Estimated by a model fitted to DFT

{"formula": "BaPdS2 (110) deposited on Ca2SnO4 (010)", "xc": "ML-r2SCAN+rVV10", "work of separation per unit area [J m-2]": 1.09}